At the ML-HSE06+SOC level, the interface of In₀.₁₂₅Al₀.₆₈₇₅Ga₀.₁₈₇₅P with AlAs, (001) orientation, at the in-plane lattice constant of Si₀.₆₈₇₅Ge₀.₃₁₂₅ (remark: this method failed a lab check) shows a conduction-band edge of AlAs above that of In₀.₁₂₅Al₀.₆₈₇₅Ga₀.₁₈₇₅P of 0.11 eV.
At the ML-HSE06+SOC level, the interface of Ga₀.₅In₀.₅As with Ga₀.₁₈₇₅Al₀.₈₁₂₅As, (001) orientation, at the in-plane lattice constant of GaAs (remark: this method failed a lab check) shows a conduction-band edge of Al₀.₈₁₂₅Ga₀.₁₈₇₅As above that of In₀.₅Ga₀.₅As of 0.57 eV.
At the ML-HSE06+SOC level, the interface of Ge₀.₃₇₅Si₀.₆₂₅ with Zn₀.₃₁₂₅Mg₀.₆₈₇₅S₀.₈₁₂₅Te₀.₁₈₇₅, (110) orientation, at the in-plane lattice constant of Si (remark: this method failed a lab check) shows a conduction-band edge of Zn₀.₃₁₂₅Mg₀.₆₈₇₅S₀.₈₁₂₅Te₀.₁₈₇₅ above that of Si₀.₆₂₅Ge₀.₃₇₅ of 0.27 eV.
At the ML-HSE06+SOC level, the interface of In₀.₃₇₅Ga₀.₆₂₅As₀.₈₇₅Sb₀.₁₂₅ with InP, (001) orientation, at the in-plane lattice constant of GaAs (remark: this method failed a lab check) shows a conduction-band edge of InP above that of In₀.₃₇₅Ga₀.₆₂₅As₀.₈₇₅Sb₀.₁₂₅ of 0.17 eV.
At the ML-HSE06+SOC level, the interface of Sn₀.₀₃₁₂₅Ge₀.₉₆₈₇₅ with In₀.₂₅Ga₀.₇₅P₀.₅Sb₀.₅, (001) orientation, at the in-plane lattice constant of Si₀.₂₅Ge₀.₇₅ (remark: this method failed a lab check) shows a conduction-band edge of In₀.₂₅Ga₀.₇₅P₀.₅Sb₀.₅ above that of Ge₀.₉₆₈₇₅Sn₀.₀₃₁₂₅ of 0.18 eV.
At the ML-HSE06+SOC level, the interface of Al₀.₂₅In₀.₇₅As with InSb₀.₂₅As₀.₇₅, (001) orientation, at the in-plane lattice constant of InAs (remark: this method failed a lab check) shows a conduction-band edge of InAs₀.₇₅Sb₀.₂₅ above that of In₀.₇₅Al₀.₂₅As of -0.26 eV.
According to ML-HSE06+SOC, the interface of In₀.₆₂₅Al₀.₃₇₅As₀.₇₅P₀.₂₅ with In₀.₁₈₇₅Al₀.₈₁₂₅As₀.₁₈₇₅P₀.₈₁₂₅, (001) orientation, at the in-plane lattice constant of GaAs (remark: this method failed a lab check) has a conduction-band edge of In₀.₁₈₇₅Al₀.₈₁₂₅As₀.₁₈₇₅P₀.₈₁₂₅ above that of In₀.₆₂₅Al₀.₃₇₅As₀.₇₅P₀.₂₅ of -0.10 eV.
At the ML-HSE06+SOC level, the interface of In₀.₈₇₅Ga₀.₁₂₅As₀.₈₁₂₅P₀.₁₈₇₅ with In₀.₃₁₂₅Al₀.₆₈₇₅As₀.₄₃₇₅Sb₀.₅₆₂₅, (001) orientation, at the in-plane lattice constant of GaSb (remark: this method failed a lab check) shows a conduction-band edge of In₀.₃₁₂₅Al₀.₆₈₇₅As₀.₄₃₇₅Sb₀.₅₆₂₅ above that of In₀.₈₇₅Ga₀.₁₂₅As₀.₈₁₂₅P₀.₁₈₇₅ of 1.07 eV.
At the ML-HSE06+SOC level, the interface of AlSb₀.₃₁₂₅As₀.₆₈₇₅ with In₀.₀₆₂₅Ga₀.₉₃₇₅As₀.₆₂₅Sb₀.₃₇₅, (110) orientation, at the in-plane lattice constant of In₀.₃₇₅Ga₀.₆₂₅As (remark: this method failed a lab check) shows a conduction-band edge of In₀.₀₆₂₅Ga₀.₉₃₇₅As₀.₆₂₅Sb₀.₃₇₅ above that of AlAs₀.₆₈₇₅Sb₀.₃₁₂₅ of -0.31 eV.
According to ML-HSE06+SOC, the interface of Sn₀.₀₉₃₇₅Ge₀.₉₀₆₂₅ with Ge₀.₅₆₂₅Si₀.₄₃₇₅, (001) orientation, at the in-plane lattice constant of Si₀.₇₅Ge₀.₂₅ (remark: this method failed a lab check) has a conduction-band edge of Si₀.₄₃₇₅Ge₀.₅₆₂₅ above that of Ge₀.₉₀₆₂₅Sn₀.₀₉₃₇₅ of -0.10 eV.
According to ML-HSE06+SOC, the interface of Mg₀.₈₁₂₅Hg₀.₁₈₇₅Se with Al₀.₁₂₅In₀.₈₇₅As, (001) orientation, at the in-plane lattice constant of InP (remark: this method failed a lab check) has a conduction-band edge of In₀.₈₇₅Al₀.₁₂₅As above that of Hg₀.₁₈₇₅Mg₀.₈₁₂₅Se of -0.48 eV.
According to ML-HSE06+SOC, the interface of Ge with MgSe, (110) orientation, at the in-plane lattice constant of Ge (remark: this method failed a lab check) has a conduction-band edge of MgSe above that of Ge of 0.35 eV.